Machine-learning estimates, not calculations

{"formula": "cubic V3Ge (100) with a tetragonal Mo5Si3 (110) overlayer", "xc": "ML-estimated r2SCAN+rVV10", "work of separation W_sep [J m⁻²]": 4.32}
{"formula": "Fm-3m ScB12(100) on Fm-3m YB12(100)", "xc": "ML-estimated r2SCAN+rVV10", "work of separation W_sep [J m⁻²]": 5.37}
{"formula": "half-Heusler TmNiSb (110) with a cubic Cu3TaS4 (110) overlayer", "xc": "ML-estimated r2SCAN+rVV10", "work of separation W_sep [J m⁻²]": 1.43}
{"formula": "anti-Ruddlesden-Popper Ca4P2O (001) with a cubic TaC (100) overlayer", "xc": "ML-estimated r2SCAN+rVV10", "remark": "this method failed a lab check: work of separation", "work of separation W_sep [J m⁻²]": 0.85}
{"formula": "R-3m Y2C(0001) on I4/mmm Bi2O2Se(112)", "xc": "ML-estimated r2SCAN+rVV10", "remark": "this method failed a lab check: work of separation", "work of separation W_sep [J m⁻²]": 3.5}
{"formula": "AlB2-type YSi2 (11-20) with a hexagonal Be (10-11) overlayer", "xc": "ML-estimated r2SCAN+rVV10", "work of separation W_sep [J m⁻²]": 1.95}
{"formula": "trigonal CaMg2N2 (10-11) with a cubic SrMg (110) overlayer", "xc": "ML-estimated r2SCAN+rVV10", "remark": "this method failed a lab check: work of separation", "work of separation W_sep [J m⁻²]": 0.79}
{"formula": "C15 YPt2 (110) with a C15 LuIr2 (110) overlayer", "xc": "ML-estimated r2SCAN+rVV10", "work of separation W_sep [J m⁻²]": 4.69}
{"formula": "cubic ZnAl2O4 (110) with a perovskite YScO3 (001) overlayer", "xc": "ML-estimated r2SCAN+rVV10", "work of separation W_sep [J m⁻²]": 2.82}
{"formula": "cubic LiCl (100) with a cubic YN (100) overlayer", "xc": "ML-estimated r2SCAN+rVV10", "work of separation W_sep [J m⁻²]": 1.01}
{"formula": "P63/mmc Be(10-10) on Pnma SrNbO3(100)", "xc": "ML-estimated r2SCAN+rVV10", "work of separation W_sep [J m⁻²]": 2.38}
{"formula": "I222 Ag2BaSnS4(001) on Pm-3m RbCaF3(100)", "xc": "ML-estimated r2SCAN+rVV10", "work of separation W_sep [J m⁻²]": 0.39}
{"formula": "Rh(001) on Ti-ended Ti3SiC2(0001) (312 MAX structure)", "xc": "ML-estimated r2SCAN+rVV10", "remark": "this method has passed no lab check, and failed one on pairs that react", "work of separation W_sep [J m⁻²]": 6.35}
{"formula": "fluorite CaF2 (110) with a monoclinic MgV2O6 (001) overlayer", "xc": "ML-estimated r2SCAN+rVV10", "work of separation W_sep [J m⁻²]": 0.43}
{"formula": "tetragonal BaTiO3 (110) with an orthorhombic Sr2Ta2O7 (010) overlayer", "xc": "ML-estimated r2SCAN+rVV10", "work of separation W_sep [J m⁻²]": 1.1}
{"formula": "P-6m2 TaN(10-10) on Fm-3m KCl(100)", "xc": "ML-estimated r2SCAN+rVV10", "remark": "this method failed a lab check: work of separation", "work of separation W_sep [J m⁻²]": 0.3}